Surrogate-model predictions

Crystal	Method	Remark	Work of separation [J m⁻²]
face-centered cubic Ag(100) on top of orthorhombic LiC(101)	ML-predicted r2SCAN+rVV10	this method failed a lab check: work of separation	0.61
cubic Laves phase ZrW$_2$(100) on top of cubic Fe$_3$O$_4$(100)	ML-predicted r2SCAN+rVV10	-	3.24
hexagonal Sm(0001) on top of anti-ThCr2Si2-type La$_2$BiO$_2$(103)	ML-predicted r2SCAN+rVV10	-	1.8
hexagonal Re(10$\bar{1}$0) on top of tetragonal Cu$_2$CdSnS$_4$(001)	ML-predicted r2SCAN+rVV10	this method failed a lab check: work of separation	2.45